{"formula": "Ag4 Se5 Sn1 (132) surface", "sg": "I4/m, no. 87", "xc": "ML-r2SCAN+rVV10", "vacuum work function [eV]": 5.25}
{"formula": "Mo1 Nb1 Tc1 (130) surface", "sg": "Cmcm, no. 63", "xc": "ML-r2SCAN+rVV10", "vacuum work function [eV]": 4.08}